{"compound": "monoclinic Cr₅NaS₈", "space_group": "Cm, no. 8", "method": "ML-HSE", "predicted band gap [eV]": 1.96}
{"compound": "CaSbBr", "space_group": "C2/m", "method": "ML-HSE", "predicted band gap [eV]": 0.23}
{"compound": "monoclinic Al₂Na₂STe₃", "space_group": "C2, no. 5", "method": "ML-HSE", "predicted band gap [eV]": 3.26}
{"compound": "orthorhombic Ba₂Se₃Zn", "space_group": "Pnma, no. 62", "method": "ML-HSE", "predicted band gap [eV]": 2.61}
{"compound": "trigonal Ca₂₆FeN₂₇Se₉", "space_group": "P3m1, no. 156", "method": "ML-HSE", "predicted band gap [eV]": 1.28}
{"compound": "monoclinic As₆FeGaO₁₈", "space_group": "P2₁/c, no. 14", "method": "ML-GW (G₀W₀@HSE06)", "predicted band gap [eV]": 5.04}
{"compound": "monoclinic C₈H₈N₂Br₂", "space_group": "C2/m, no. 12", "method": "ML-HSE", "predicted band gap [eV]": 4.16}
{"compound": "triclinic Ba₂O₆Rb₃Ta", "space_group": "P1̄, no. 2", "method": "ML-HSE", "predicted band gap [eV]": 4.16}
{"compound": "triclinic BaCr₃Li₆N₉Sr₂", "space_group": "P1, no. 1", "method": "ML-HSE", "predicted band gap [eV]": 1.59}
{"compound": "triclinic B₄BiNi₂NpRb₁₀", "space_group": "P1, no. 1", "method": "ML-HSE", "predicted band gap [eV]": 0.72}
{"compound": "orthorhombic CaO₃Zr", "space_group": "Pnma, no. 62", "method": "ML-HSE", "predicted band gap [eV]": 5.65}
{"compound": "Sm7Y6PS10", "space_group": "P-43m", "method": "ML-HSE", "remark": "4f levels left out", "predicted band gap [eV]": 0.00}
{"compound": "monoclinic AgLiMgS₄Si", "space_group": "Pc, no. 7", "method": "ML-HSE", "predicted band gap [eV]": 3.98}
{"compound": "HgBiAs", "space_group": "Aem2", "method": "ML-HSE", "predicted band gap [eV]": 0.00}
{"compound": "cubic Ca₂₆F₅₄Sr", "space_group": "Fm3̄m, no. 225", "method": "ML-HSE", "predicted band gap [eV]": 9.03}
{"compound": "triclinic Au₂₂Cu₁₄STi₇Tl", "space_group": "P1̄, no. 2", "method": "ML-HSE", "predicted band gap [eV]": 0.00}